Estimates, from a fitted model

ML-estimated direct bandgap [eV]:
TeNCl is 2.8
B20H20S4Ge is 3.4
CaDyNiSe$_3$ is 1.6
CuMgS$_2$ is 1.7
Cu$_2$CaP$_2$S$_6$ is 2.9
Zr$_{0.43}$Ti$_{0.57}$Se$_3$ is 0.9
Mg3Er2(PSe4)4 is 2.3
RbYZnTe$_3$ is 1.9
Cs2AgSb(IBr2)2 is 2.2
Sr$_3$Si$_2$B$_6$O$_{16}$ is 7.8
AgSc(IO$_3$)$_4$ (P-1, #2) is 3.4
P$_4$Sn$_3$ is 1.1
ZnSc$_2$S$_{1.01}$Se$_{2.99}$ is 1.4
Cs$_2$LiBiBr$_{1.5}$F$_{4.5}$ is 5.2
Sn$_{0.9}$In$_{0.1}$S is 1.3
(SH3NH3)3Bi2I9 is 2.3